Output of a DFT surrogate (not calculations):

ML-r2SCAN run on ruthenium zinc phosphide (Ru₂Zn₂P) [P4/mbm] finished: imaginary dielectric function ε2 (interband only) at 2 eV = 16.9